Estimates, from a fitted model

# ML-estimated highest zone-centre phonon frequency [meV]; ML-estimated atomic volume [Å³]; ML-estimated total thermal conductivity [W/(m K)]; ML-estimated formation enthalpy [eV/atom]
CaAl2P2 (P6_3/mmc), 54.6 21 9 -0.94
GaCuN2, 83.6 11.2 29 -0.08
Pb0.94Ir0.06O1.968, 83.1 13.9 7.3 -0.94
ZnMg0.9Fe0.1SiO4, 121 11.8 3.9 -2.78
ScAsO4, 113 11.3 9 -2.58
Ba6Tm2Zr4O17, 93.1 15.4 2.8 -3.66
GeO, 70.7 15.0 6.4 -1.41
Hf3AsN4F3, 107 13.2 3.5 -2.17
CaO2, 111 12.2 5.5 -2.26
Ru2FeH4NO8, 289 10.0 2.5 -1.07
HSeHfN, 280 15.5 4.9 -1.20
Cs3B2Br9, 85.2 35 0.46 -1.34
LiMgF3, 67.1 9.8 6.8 -3.63
SnPbO, 42.6 22 9 -0.82
Ba(CN)2, 272 21 2.8 -0.54
Rb8Y2Ge3O13, 98.5 18.7 1.2 -2.37
YPrS3, 41.8 23 1.6 -2.38
Mg2TbSi2, 45.3 20 18 -0.49
CuSe2I, 27.0 27 1.6 -0.19
NiN2, 140 8.3 32 0.24
Sr3(AsO4)2, 109 13.9 2.5 -2.62
Li4Nb2Si4O15, 130 11.5 2.8 -2.93
BaNbS3, 49.6 23 2.2 -1.75
SrLa2ZnO5, 78.3 14.6 1.9 -3.19